| formula | space group | functional | result |
|---|---|---|---|
| MnIr₉Si₂ | P4/mmm | ML-DFT-r2SCAN | imaginary part of the dielectric constant due to interband transitions at 0.75 eV 63 |
| Tb₃Y₂Sb₂As₂ | R3m | ML-r2SCAN+rVV10 | wavelength of the reflectance dip 562 nm |